Note: every value here is a machine-learned estimate of the named method's result; none was calculated or measured. Some random noise has been added.

Here the separation energy per unit area (after relaxation, impurity kept on the side that minimizes the energy) for the nickel monoaluminide (110)-on-rhenium diboride (11-20) (rhenium diboride type) interface carrying carbon at an areal density of 6.7 nm^-2 (remark: not checked against measurements) is given by ML-estimated r2SCAN as 2.7 J m-2.
The ML-estimated r2SCAN functional places the work of separation for chromium(110)/Sn-terminated zirconium tin carbide (0001) (211 MAX type) with 9.2 manganese atoms per square nanometre between film and substrate (remark: not checked against measurements) at 3.1 J m-2.
Question: For Ti-terminated pentatitanium trisilicide (0001) (Mn5Si3 type) coated with tantalum(110), with nitrogen at a coverage of 3/4 ML at the boundary (remark: not checked against measurements), what is the relaxed work of separation (cost per unit area of detaching the film, with the impurity on the more favourable face) in ML-estimated r2SCAN? Answer: 3.1 J m-2.
With exchange and correlation described by ML-estimated r2SCAN, the relaxed work of separation (cost per unit area of detaching the film, with the impurity on the more favourable face) for a layer of gold(111) on a substrate of lanthanum oxide (0001) (A-type sesquioxide type) with titanium at a coverage of 0.77 ML sandwiched between them (remark: not checked against measurements) is 1.96 J m-2.
This section concerns ruthenium monosilicide (110) (caesium chloride type) coated with gold(001), with boron impurities at 8.4e14 cm⁻² at the boundary (remark: this method has passed no lab check, and failed one on pairs that react), whose relaxed adhesion energy (work per area to split the interface, minimized over which surface keeps the impurity) in ML-estimated r2SCAN+rVV10 is 2.5 J m-2.
As for the ruthenium(0001)/C-terminated ditungsten carbide (110) (ζ-Fe2N type) junction incorporating fluorine at a dose of 5.8e14 cm^-2 (remark: not checked against measurements), the relaxed work of separation (cost per unit area of detaching the film, with the impurity on the more favourable face) with ML-estimated r2SCAN comes out at about 0.99 J m-2.
With exchange and correlation described by ML-estimated r2SCAN, the work of separation after relaxation for cobalt(0001) on hafnium oxide (001) (tetragonal zirconia structure) with 3.9e14 nitrogen atoms per square centimetre between them (remark: not checked against measurements) is about 1.26 J m-2.
What does ML-estimated r2SCAN+rVV10 give for the work of separation of the indium(101)/scandium phosphate (100) (zircon type) interface with 0.46 ML of chlorine (remark: this method failed a lab check: a work of adhesion's change between two substrates)? about 0.5 J m-2.
Our ML-estimated r2SCAN+rVV10 estimate of the relaxed interfacial work of separation for tin(100) in contact with platinum silicide (210) (MnP type) across an interface containing 8.3 atoms/nm² of aluminum (remark: this method has passed no lab check, and failed one on pairs that react) is about 1.52 J m-2.
